Surrogate-model predictions for possibly hypothetical materials (not first-principles results)

## Hf4TaC4N [I4/m], (001) surface
ML-r²SCAN results
surface formation energy: 1.74 J/m2

## (112)-oriented Rh₃Te surface [Cmcm]
ML-r2SCAN+rVV10 results
surface formation energy: 1.43 J/m2